# Values estimated by a neural network (not simulated directly)

## monolayer PdS2/Zr(0001) interface
ML-r2SCAN+rVV10 with HSE06 band edges results
remark: this method failed a lab check
n-type SBH: 1.37 eV

## monolayer PdS2/Cr(100) interface
ML-r2SCAN+rVV10 with HSE06 band edges results
remark: this method failed a lab check
n-type SBH: 1.39 eV

## monolayer WS2 on NiSi2(111)
ML-r2SCAN+rVV10 with HSE06 band edges results
remark: this method failed a lab check
n-type SBH: 0.75 eV

## monolayer ZrSe2/Y(0001) interface
ML-r2SCAN+rVV10 with HSE06 band edges results
remark: this method failed a lab check
n-type SBH: 0.27 eV

## monolayer MoTe2 on Au(111)
ML-r2SCAN+rVV10 with HSE06 band edges results
remark: this method failed a lab check
n-type SBH: 0.62 eV

## monolayer SnSe/1T-TaSe2 interface
ML-r2SCAN+rVV10 with HSE06 band edges results
remark: this method failed a lab check
n-type SBH: 1.45 eV

## monolayer SnS on Ru(0001)
ML-r2SCAN+rVV10 with HSE06 band edges results
remark: this method failed a lab check
n-type SBH: 0.82 eV

## monolayer ZrSe3/ZrC(100) interface
ML-r2SCAN+rVV10 with HSE06 band edges results
remark: this method failed a lab check
n-type SBH: 0.40 eV

## monolayer WSSe (S side down) on TaN(100)
ML-r2SCAN+rVV10 with HSE06 band edges results
remark: this method failed a lab check
n-type SBH: 0.42 eV

## monolayer PdS2/IrO2(110) interface
ML-r2SCAN+rVV10 with HSE06 band edges results
remark: this method failed a lab check
n-type SBH: 1.14 eV

## monolayer Bi2Te3/Os(0001) interface
ML-r2SCAN+rVV10 with HSE06 band edges results
remark: this method failed a lab check
n-type SBH: -0.68 eV

## monolayer PtTe2 on Mo(110)
ML-r2SCAN+rVV10 with HSE06 band edges results
remark: this method failed a lab check
n-type SBH: 1.01 eV